Task: estimate the ML-r2SCAN meta-GGA result for Sc<sub>2</sub>ZnO<sub>4</sub> (C2/m, No. 12).
Answer: total IR intensity 6497 km/mol

Q: What does ML-r2SCAN+U+rVV10 give for Ca<sub>2</sub>CrO<sub>3</sub>Br (C2, No. 5)?
A: The shear-wave speed c<sub>s</sub> is 3.3 km/s.

Task: estimate the ML-r2SCAN meta-GGA result for Zr<sub>4</sub>ScGaPd<sub>2</sub> (I-4m2, No. 119).
Answer: unscreened intraband plasma energy 2.8 eV

Q: What does ML-r2SCAN meta-GGA give for Zr<sub>6</sub>OsIn<sub>2</sub> (Cmcm, No. 63)?
A: The reflectance at a wavelength of 650 nm is 53 %.